- amorphous Sn45Ge42In13 oxide: ML-r2SCAN+rVV10 (remark: a learned potential made the glass) Young modulus 97 GPa
- GaGeTe glass (atomic ratio Ga:Ge:Te = 12:37:51): ML-r2SCAN+rVV10 (remark: a learned potential made the glass) material density 5.43 g cm⁻³
- Pm-3m LaMg(111) on R-3m Ba3As2O8(0001): ML-r2SCAN+rVV10 with HSE06 band edges (remark: this method failed a lab check) n-type Schottky barrier height 0.60 eV
- orthorhombic Bi6Ca3MgSr4 (Cmc2_1, orthorhombic), point defect Al_Mg: an ML model of the study of a defect (r2SCAN+rVV10, against HSE06's band edges, with one trapped carrier's self-interaction removed) (remark: further charges may be stable) defect formation energy (DFE) with EF at the center of the band gap, under defect-favoring growth conditions 0.29 eV